Formula & Symmetry & Functional & Formation energy [eV per atom] \\
\hline
In$_{6}$RhSn & Pm-3, #200 & ML-r2SCAN & -0.12 \\
Hf$_{3}$RhAu$_{2}$Al$_{3}$ & P-62m, #189 & ML-r2SCAN & -0.79 \\
ordered BaSe$_{0.75}$S$_{0.25}$ & Cmmm, #65 & ML-r2SCAN+rVV10 & -2.41 \\
KRb4W3O13 & P21/c & ML-r2SCAN & -2.16 \\
Fe$_{3}$O$_{2}$F$_{5}$ & Cc, #9 & ML-r2SCAN+U & -2.29 \\
TaZn$_{6}$Al$_{6}$ & Immm, #71 & ML-r2SCAN & -0.03 \\
Sr$_{6}$Pt & Pnma, #62 & ML-r2SCAN & -0.32 \\
Ti$_{8}$ZnBi$_{2}$ & C2/m, #12 & ML-r2SCAN & -0.13 \\
Fr4CsF5 & I4/m & ML-r2SCAN & -2.77 \\
Cu$_{2}$CoAlO$_{5}$ & Cc, #9 & ML-r2SCAN+U & -1.57 \\
HfZr9Ir5 & R32 & ML-r2SCAN & -0.74 \\
ScNbCo$_{2}$Te$_{2}$ & Pmn2$_{1}$, #31 & ML-r2SCAN & -0.52 \\